These calculated values have been blurred a little, so none is exact

Formula & Symmetry & System & Theory & Remark & Result \\
\hline
4H-SiC & P63mc & Ga at a Si site beside Be on the Si site & approximate HSE06 & - & binding energy for Be_Si(0) + Ga_Si(-1) → Be_Si–Ga_Si(-1) -0.31 eV \\
monoclinic HfO2 & - & C_O-Mg_Hf complex & approximate HSE06 & the host may rearrange around C_O–Mg_Hf(+4); C_O–Mg_Hf(+4) may not be converged & location of ε(+4/+2) above the valence band edge 2.61 eV \\